Values estimated by a neural network for real and hypothetical materials

ML-r²SCAN+rVV10 shifted to the HSE06 gap predicts that GeIr7I9Br2Cl14 (space group C2/m) has a birefringence at 589 nm of 0.39.
ML-r²SCAN predicts that Rh5Ca2In2 (space group P-1) has a highest plasma frequency of 2.91 eV.
ML-r²SCAN gives Sr2Pd5P2 (space group P4/mmm) a reflectance (550 nm) of 51.4 %.
ML-r²SCAN gives Cu2Ag6Zn3Si2 (space group Cmmm) a density of 8.48 g/cm³.
ML-r²SCAN gives ZnMgNi4 (space group P42/nnm) a permittivity at 633 nm (ε2) of 17.3.
ML-r²SCAN+rVV10 and r²SCAN gives Te2BeO7 (space group Pmn21) an electron polaron mass of 0.57 m_e.
ML-r²SCAN predicts that the (101) face of AcKOTe (space group P4/nmm) has a tensile surface stress averaged over directions of 0.23 N/m.
ML-r²SCAN predicts that KHf2ZnC2O2 (space group R-3m) has a states at Fermi level of 0.186 per eV per atom.
ML-r²SCAN gives LaAg2InS4 (space group P-1) an elastic constant (C33) of 84 GPa.
ML-r²SCAN gives Ba3Ho2Ni7 (space group I4/mmm) a plasmonic quality −ε1/ε2 at 633 nm of 0.06.
ML-r²SCAN+rVV10 gives RhInF3 (space group C2/m) an elastic constant (C13) of 26 GPa.
ML-r²SCAN predicts that MgZnAl2 (space group I4/mmm) has a reflectance (550 nm) of 86.1 %.
ML-r²SCAN shifted to the HSE06 gap predicts that Pb26BeS27 (space group R3m) has a birefringence at long wavelengths of 0.039.
ML-r²SCAN gives HfSc3Ge3AsPd4Au2 (space group C2) a Poisson ratio of 0.345.
ML-r²SCAN+rVV10 predicts that RaSiBiH (space group P3m1) has an electron mass (in the ab plane) of 0.176 m_e.
ML-r²SCAN+U+rVV10 and r²SCAN+U gives SnGe4O9 (space group C2) a hole Frohlich coupling of 7.9.